These calculated values have been blurred a little, so none is exact.

The table lists the approximate r²SCAN impurity-induced band-offset change (Ge minus Si) for C in place of Ge or Si at the interface of Ge on Si(110) (0.8×10¹⁴ per cm²) as about 0.0 eV.
[approximate HSE] The E_CBM - E(0/-1) for the (V_{Si}–H_{i}) defect complex in c-silicon is 0.50 eV.
Based on approximate r2SCAN+rVV10, the work of separation W_sep for C2/m NbAs2(10-1) on P63/mmc V2AlC(0001) is estimated at 3.1 J m-2.
Approximate HSE predicts the pair binding energy for p-type limit, EF = Ev (positive if bound) for the (In_{Zn}–V_{Se}) defect complex in zincblende zinc selenide (F-43m, no. 216) to be about -0.9 eV.
Based on approximate r2SCAN+rVV10 with HSE06 band edges, the valence band offset ΔEv (positive if lower in GaSe) for a bilayer with GaSe on top of GaGeTe (remark: this method failed a lab check: barrier for holes) is estimated at 1.03 eV.
In the case of the (B_{Ga}–V_{N}) defect complex in wurtzite gallium nitride, the E_rel (lowest found at r = 3.73 Å, q = +3, zero at the nearest pair) from approximate r²SCAN is 1.62 eV.
Next is R-3m CdCN2 (01-12)/P63mc CdS (10-10), where approximate r2SCAN+rVV10 with HSE06 band edges puts the conduction band offset ΔEc (positive if lower in CdS) at about 1.5 eV.
